Machine-learning estimates, not calculations

Q: What does surrogate r²SCAN+rVV10 give for NdCd(100) grown on Co2Al9(001)?
A: The work of separation is 2.76 J m-2.

Q: What does surrogate r²SCAN+rVV10 give for NiSb(10-11) grown on ScGe(001)?
A: The work of separation is 2.5 J m-2.

Task: estimate the surrogate r²SCAN+rVV10 result for MnTe(0001) grown on Ga2Te5(100).
Answer: work of separation 0.52 J m-2

Q: What does surrogate r²SCAN+rVV10 give for Imm2 Cu2SnTe3(121) on P42/mnm TaO2(100)?
A: The work of separation is 0.82 J m-2.

Task: estimate the surrogate r²SCAN+rVV10 result for V3B2(110) grown on Mo(100).
Answer: work of separation 5.19 J m-2

Task: estimate the surrogate r²SCAN+rVV10 result for Sm(0001) grown on SrMg2As2(0001) (remark: this method failed a lab check: work of separation).
Answer: work of separation 1.29 J m-2

Q: What does surrogate r²SCAN+rVV10 give for Ba2TiSi2O8(100) grown on ZnTiO3(0001)?
A: The work of separation is 1.01 J m-2.

Q: What does surrogate r²SCAN+rVV10 give for Fm-3m DyH2(110) on Pmmn Cu3Al(100)?
A: The work of separation is 1.85 J m-2.